# Neural-network predictions for real and hypothetical materials (not calculations)

According to ML-r²SCAN, monoclinic Sr2Mg3Sc5Zn3Ga5Co2 [C2/m] has an elastic stiffness C11 of 118 GPa. At the ML-r²SCAN level, Y10Mn13C18 [I-43m] shows an elastic stiffness C11 of 291 GPa. At the ML-r²SCAN level, tetragonal Sc3Ga2Al4 [P42/mcm] shows an elastic stiffness C11 of 166 GPa. At the ML-r²SCAN level, tetragonal Co4Mn5Ga [P4/mmm] shows an elastic stiffness C11 of 249 GPa.